compound & symmetry & case & method & remark & result \\
\hline
ordered Mg$_{0.5}$Cd$_{0.5}$TeSe$_2$ & I$\bar{4}$2m, tetragonal & H$_{i}$ defect & an ML model of the study of a defect (r²SCAN+rVV10, against HSE06's band edges) & further charges may be stable & mid-gap defect formation energy in the most favourable chemical-potential limit 1.12 eV \\
Sr$_3$GeSe$_4$ & I$\bar{4}$3m, cubic & V$_{Se}$ defect, at the allowed chemical potentials that minimize its formation energy & ML-r²SCAN with HSE06 band edges & further charges may be stable & ΔH$_f$ (E$_F$ = E$_{VBM}$ + E$_g$/2) 2.28 eV \\
Ta$_2$Ca$_2$O$_7$ & Fd$\bar{3}$m, cubic & As$_{i}$ defect & an ML model of the study of a defect (r²SCAN, against HSE06's band edges) & further charges may be stable & mid-gap defect formation energy in the most favourable chemical-potential limit 4.48 eV \\
Ba3Al3As5 & R-3c & Ge on As's site, in the growth that favours it most & ML-r²SCAN+rVV10 with HSE06 band edges & further charges may be stable & ΔH$_f$ (E$_F$ = E$_{VBM}$ + E$_g$/2) 0.61 eV \\